Read every value below as a machine-learned estimate of what the stated method would give, not as a calculation or measurement. Some random noise has been added.

The surrogate HSE data give the binding energy (positive if they attract) (between neutral defects) for a vacancy of F next to Ba on Ca's site in CaF2 (Fm-3m) as 0.2 eV.
For the segregation energy (dopant energy at the best interface site minus that inside the semiconductor) of a single O interstitial located at the Ge(001)/amorphous TiO2 boundary (remark: an idealized interface; a learned potential made the glass), surrogate r²SCAN yields -0.9 eV.
For a system consisting of a vacancy–Fe defect pair (VAs–FeAl) in B3 AlAs, the surrogate HSE pairing energy for neutral pair from neutral constituents (positive means attraction) is about 0.8 eV.
For reference, the surrogate r²SCAN dopant segregation energy (positive if the dopant prefers the semiconductor interior to every interface site) for substitutional B at the interface of Si3Ge(001) with an overlayer of amorphous Y2Zr2O7 (remark: an idealized interface; a learned potential made the glass) is -0.4 eV.
The entry for one Na atom adsorbed on the sheet in the first coordination shell of the Br-on-S substitution in 1L WS2 records the surrogate HSE binding energy (cost of moving the two defects far apart, all species neutral) as 1.1 eV.
Note on Tl(0001) deposited over a sheet density of 1.2e15 Mg atoms per cm² on Ti-ended Ti2AlN(0001) (211 MAX type) (remark: not checked against measurements): work of separation with surrogate r²SCAN is 1.3 J m-2.
For the interstitial trapping energy (energy before capture minus energy after, neutral charge states throughout) for one Ru atom in an interstitial position held at a vacancy decorated with two Bi on adjacent substitutional sites in Si-I, the surrogate HSE value is about 2.4 eV.
Within surrogate HSE, the capture energy (drop in energy on adding one neutral interstitial to the neutral cluster) for diamond-cubic Ge containing the Cl interstitial attached to a monovacancy with four Te substituted in its first shell comes to 0.7 eV.
For the binding energy (> 0 is attractive) for neutral pair from neutral constituents of a missing Zn atom paired with Au substituting for Zn (V$_{Zn}$–Au$_{Zn}$) in zinc-blende ZnSe, surrogate HSE yields about 0.0 eV.
